Estimated by a model fitted to DFT

According to ML-r2SCAN+rVV10, Pb(111) on Li2O(111) (antifluorite structure) (remark: this method failed a lab check: a work of adhesion's change between two substrates) has an ideal work of separation (W<sub>sep</sub>) of 0.35 J m-2.
At the ML-r2SCAN+rVV10 level, TiAl (001)/MoO<sub>3</sub> (100) (remark: this method failed a lab check: work of separation) shows a separation work of 4.67 J m-2.
At the ML-r2SCAN+rVV10 level, Fm-3m TiC(100) on Fm-3m Ca(110) shows a separation work of 1.44 J m-2.
According to ML-r2SCAN+rVV10, Fm-3m Ca(110) on Pm-3m AuZn(111) has a separation work of 2.64 J m-2.
According to ML-r2SCAN+rVV10, ZrRh<sub>3</sub> (100)/Ni<sub>3</sub>P (100) has a separation work of 4.04 J m-2.
According to ML-r2SCAN+rVV10, Cu (100)/Pt<sub>2</sub>Ge (10-10) has a separation work of 3.26 J m-2.
At the ML-r2SCAN+rVV10 level, P4/nmm ZrSiSe(001) on P4/nmm LaOCl(001) (remark: this method failed a lab check: work of separation) shows a separation work of 0.25 J m-2.
According to ML-r2SCAN+rVV10, SbI<sub>3</sub> (10-11)/MoO<sub>3</sub> (100) has a separation work of 0.2 J m-2.
According to ML-r2SCAN+rVV10, Pm-3m CuAu3(110) on I-42d CuGaSe2(103) (remark: this method failed a lab check: work of separation) has a separation work of 1.3 J m-2.
According to ML-r2SCAN+rVV10, PbSb<sub>2</sub>O<sub>6</sub> (10-11)/rhombohedral InSe (0001) has a separation work of 0.32 J m-2.
At the ML-r2SCAN+rVV10 level, TiB<sub>2</sub> (10-12)/LaSe (100) shows a separation work of 2.15 J m-2.
According to ML-r2SCAN+rVV10, Pt<sub>2</sub>Ge (10-10)/Ba<sub>2</sub>ZnAs<sub>2</sub> (010) (remark: this method failed a lab check: work of separation) has a separation work of 1.86 J m-2.
At the ML-r2SCAN+rVV10 level, VB<sub>2</sub> (10-12)/V<sub>2</sub>AlC (0001) shows a separation work of 4.79 J m-2.
According to ML-r2SCAN+rVV10, Fm-3m ZrN(100) on Im-3m Li(100) has a separation work of 1.53 J m-2.
At the ML-r2SCAN+rVV10 level, BaNb<sub>2</sub>O<sub>6</sub> (001)/AlNbO<sub>4</sub> (001) shows a separation work of 0.68 J m-2.
At the ML-r2SCAN+rVV10 level, FePt (001)/Nb<sub>2</sub>Se (100) shows a separation work of 3.42 J m-2.
According to ML-r2SCAN+rVV10, Fe (110)/YP (100) has a separation work of 2.37 J m-2.
At the ML-r2SCAN+rVV10 level, TaIrTe<sub>4</sub> (001)/AuSn<sub>4</sub> (001) shows a separation work of 0.51 J m-2.
According to ML-r2SCAN+rVV10, MnIr (112)/HfSe<sub>2</sub> (0001) (remark: this method failed a lab check: work of separation) has a separation work of 1.12 J m-2.
At the ML-r2SCAN+rVV10 level, Pm-3m YbHg(110) on Fd-3m La2Zr2O7(110) (remark: this method failed a lab check: work of separation) shows a separation work of 1.16 J m-2.
According to ML-r2SCAN+rVV10, Ta<sub>4</sub>AlC<sub>3</sub> (0001)/Nb<sub>3</sub>Pt (100) has a separation work of 5.18 J m-2.
At the ML-r2SCAN+rVV10 level, Ta (110)/ZrNi<sub>3</sub> (0001) shows a separation work of 4.5 J m-2.
At the ML-r2SCAN+rVV10 level, In (001)/CdAs<sub>2</sub> (100) (remark: this method failed a lab check: work of separation) shows a separation work of 0.96 J m-2.
According to ML-r2SCAN+rVV10, Pm-3m BaSnO3(110) on P4/nmm LaSF(001) has a separation work of 1.1 J m-2.
According to ML-r2SCAN+rVV10, TaSe<sub>3</sub> (001)/Pt<sub>2</sub>Si (101) has a separation work of 1.09 J m-2.
At the ML-r2SCAN+rVV10 level, Mo<sub>2</sub>C (101)/Pt<sub>2</sub>Si<sub>3</sub> (0001) shows a separation work of 3.66 J m-2.
At the ML-r2SCAN+rVV10 level, Sn<sub>2</sub>S<sub>3</sub> (001)/In<sub>6</sub>S<sub>7</sub> (100) shows a separation work of 0.47 J m-2.
According to ML-r2SCAN+rVV10, Cmc21 WP2(010) on Fm-3m LuS(100) has a separation work of 1.95 J m-2.
At the ML-r2SCAN+rVV10 level, a Pt<sub>3</sub>Sn (111)/MoO<sub>3</sub> (100) (molybdite type) stack (remark: this method failed a lab check: a work of adhesion's change between two substrates) shows an ideal work of separation (W<sub>sep</sub>) of 0.72 J m-2.
At the ML-r2SCAN+rVV10 level, P-6m2 TaN(10-10) on P63/mmc Tc(10-10) shows a separation work of 2.94 J m-2.
According to ML-r2SCAN+rVV10, WC (11-20)/B (01-12) (remark: this method failed a lab check: work of separation) has a separation work of 4.45 J m-2.
According to ML-r2SCAN+rVV10, Pm-3m ScPt3(100) on Pm-3m BaSnO3(100) (remark: this method failed a lab check: work of separation) has a separation work of 2.9 J m-2.